* AlAs in F-43m, Al-on-As antisite (AlAs): ML-HSE (remark: further charges may be stable) (+/0) charge transition level above the VBM 0.70 eV
* Ba2TlBS6 in R-3m, S-on-Ba antisite (SBa): ML-r2SCAN with HSE06 band edges (remark: further charges may be stable) (+/0) charge transition level above the VBM 0.39 eV
* AgIn2AsS2 in I-4m2, interstitial H: ML-r2SCAN+rVV10 with HSE06 band edges (remark: further charges may be stable) (+/0) charge transition level above the VBM 0.77 eV
* Cd4Pt3O10 in Fmm2, Er on Pt's site: ML-HSE (remark: further charges may be stable; 4f levels left out) (+/0) charge transition level above the VBM 0.18 eV
* PaFeBi in F-43m, Bi vacancy defect (VBi): ML-DD-RSH-CAM (remark: further charges may be stable) (+/0) charge transition level above the VBM 0.51 eV
* Li3AlGeO5 in Pna21, Ge-on-Al antisite (GeAl): ML-DD-RSH-CAM (remark: further charges may be stable) (+/0) charge transition level above the VBM 6.84 eV
* NaBF4 in P42/nmc, F vacancy defect (VF): ML-HSE (remark: further charges may be stable) (+/0) charge transition level above the VBM 7.11 eV
* ZnIn2SiAs4 in I-42m, As on Zn's site: ML-r2SCAN with HSE06 band edges (remark: further charges may be stable) (+/0) charge transition level above the VBM 0.95 eV
* Ca2Ge in Pnma, Pr substituting for Ca (PrCa): ML-r2SCAN with HSE06 band edges (remark: further charges may be stable; 4f levels left out) (+/0) charge transition level above the VBM 0.70 eV
* Zr3TiO8 in I-42m, Cl on O's site: ML-r2SCAN with HSE06 band edges (remark: further charges may be stable) (+/0) charge transition level above the VBM 4.26 eV
* As2Se3 in C2/m, O on As's site: ML-r2SCAN+rVV10 with HSE06 band edges (remark: further charges may be stable) (+/0) charge transition level above the VBM 0.26 eV
* ordered BeSiAs0.5P1.5 in C2, B substituting for P (BP): ML-r2SCAN with HSE06 band edges (remark: further charges may be stable) (+/0) charge transition level above the VBM 0.14 eV
* Ca3(BO3)2 in R-3c, Be substituting for B (BeB): ML-HSE (remark: further charges may be stable) (+/0) charge transition level above the VBM 0.70 eV
* monoclinic LaVO4, Cu substituting for vanadium (Cu_{V}): ML-r2SCAN with HSE06 band edges (remark: further charges may be stable) (+/0) charge transition level above the VBM 1.56 eV
* CaPtF6 in C2/m, F-on-Ca antisite (FCa): ML-HSE (remark: further charges may be stable) (+/0) charge transition level above the VBM 0.77 eV
* double perovskite Ba2InTaO6, Ta-on-In antisite (TaIn): ML-HSE (remark: further charges may be stable) (+/0) charge transition level above the VBM 4.79 eV
* ZnSe in P63mc, Cr substituting for Zn (CrZn): ML-HSE (remark: further charges may be stable) (+/0) charge transition level above the VBM 0.45 eV
* AuZn3InS5 in P1, Mg substituting for Zn (MgZn): ML-HSE (remark: further charges may be stable) (+/0) charge transition level above the VBM 0.01 eV
* LaOF in P21/c, N substituting for O (NO): ML-HSE (remark: further charges may be stable) (+/0) charge transition level above the VBM 1.80 eV
* La2SnO5 in P21/c, O interstitial (O_{i}): ML-HSE (remark: further charges may be stable) (+/0) charge transition level above the VBM 0.92 eV
* Be3Se2S in Cc, interstitial Se: ML-r2SCAN with HSE06 band edges (remark: further charges may be stable) (+/0) charge transition level above the VBM 0.69 eV
* Ti3N4 in P31c, Ti vacancy defect (VTi): ML-HSE (remark: further charges may be stable) (+/0) charge transition level above the VBM 0.73 eV
* Ga2TeS2 in I41md, F substituting for Te (FTe): ML-r2SCAN+rVV10 with HSE06 band edges (remark: further charges may be stable) (+/0) charge transition level above the VBM 1.34 eV
* WO3 in P21/c, N substituting for O (NO): ML-r2SCAN with HSE06 band edges (remark: further charges may be stable) (+/0) charge transition level above the VBM 1.22 eV
* WTe2 in P63/mmc, Tm substituting for W (TmW): ML-r2SCAN+rVV10 with HSE06 band edges (remark: further charges may be stable; 4f levels left out) (+/0) charge transition level above the VBM 0.10 eV
* C10H7NO2 in P-1, Pt substituting for H (PtH): ML-r2SCAN+rVV10 with HSE06 band edges (remark: further charges may be stable) (+/0) charge transition level above the VBM 0.97 eV
* alpha-HfMo2O8, H interstitial (H_{i}): ML-r2SCAN+rVV10 with HSE06 band edges (remark: further charges may be stable) (+/0) charge transition level above the VBM 3.76 eV
* Zn2ZrO4 in P4122, interstitial Zn: ML-HSE (remark: further charges may be stable) (+/0) charge transition level above the VBM 4.02 eV
* AlWN3 in R-3, S substituting for N (SN): ML-HSE (remark: further charges may be stable) (+/0) charge transition level above the VBM 2.37 eV
* SbI3 in R-3, Te substituting for Sb (TeSb): ML-HSE (remark: further charges may be stable) (+/0) charge transition level above the VBM 1.27 eV
* ordered Mg0.25Zn0.75O in Cm, F substituting for O (FO): ML-r2SCAN with HSE06 band edges (remark: further charges may be stable) (+/0) charge transition level above the VBM 3.04 eV
* AlTaO4 in C2/m, C substituting for Al (CAl): ML-HSE (remark: further charges may be stable) (+/0) charge transition level above the VBM 4.50 eV